KBeAsO4 [Pna21] / ML-r2SCAN meta-GGA / maximum e31,f 0.40 C/m²
Y2AgAu3Ni4 [P-4m2, no. 115] / ML-r2SCAN meta-GGA / reflectance at 550 nm 57.3 %